ML estimates for known or invented materials

When a-Al15.1Zr8.8Ba8Y8O60.2 is calculated with ML-r2SCAN with HSE06's shift (remark: a learned potential made the glass; this method failed a lab check), the predicted Tauc optical gap is 5.44 eV.
We ran ML-r2SCAN with HSE06's shift on amorphous Hf27S32Se23Te18 (remark: a learned potential made the glass; this method failed a lab check) and found that its predicted Tauc optical gap is 1.65 eV.
When amorphous Te48Nb40Ti12 oxide is calculated with ML-r2SCAN with HSE06's shift (remark: a learned potential made the glass; this method failed a lab check), the predicted Tauc optical gap is 3.67 eV.
We ran ML-r2SCAN with HSE06's shift on amorphous indium-silicon-tellurium (13 at.% In, 35 at.% Si and 52 at.% Te) (remark: a learned potential made the glass; this method failed a lab check) and found that its predicted Tauc optical gap is 0.99 eV.
When amorphous gallium-antimony-tellurium-selenium (7 at.% Ga, 57 at.% Sb, 23 at.% Te and 13 at.% Se) is calculated with ML-r2SCAN with HSE06's shift (remark: a learned potential made the glass; this method failed a lab check), the predicted Tauc optical gap is 0.39 eV.
When a-Ta19.5Pb15.9O64.6 is calculated with ML-r2SCAN with HSE06's shift (remark: a learned potential made the glass; this method failed a lab check), the predicted Tauc optical gap is 4.00 eV.
We ran ML-r2SCAN with HSE06's shift on amorphous Zr51Hf45Si4 oxynitride with 29% N (remark: a learned potential made the glass; this method failed a lab check) and found that its predicted Tauc optical gap is 3.52 eV.
We ran ML-r2SCAN with HSE06's shift on a-Al39.6Mg8.7O19.1N32.6 (remark: a learned potential made the glass; this method failed a lab check) and found that its predicted Tauc optical gap is 3.84 eV.
We ran ML-r2SCAN with HSE06's shift on a-Sn24.5Zn7.9Si3.6O64 (remark: a learned potential made the glass; this method failed a lab check) and found that its predicted Tauc optical gap is 2.42 eV.
When a-Hf28.3Ba7.5O64.2 is calculated with ML-r2SCAN with HSE06's shift (remark: a learned potential made the glass; this method failed a lab check), the predicted Tauc optical gap is 5.51 eV.
When a-Si21Ba12.4Ti4.1O62.5 is calculated with ML-r2SCAN with HSE06's shift (remark: a learned potential made the glass; this method failed a lab check), the predicted Tauc optical gap is 4.59 eV.
We ran ML-r2SCAN with HSE06's shift on a-Zr21.7Ta5.7La6O66.6 (remark: a learned potential made the glass; this method failed a lab check) and found that its predicted Tauc optical gap is 5.02 eV.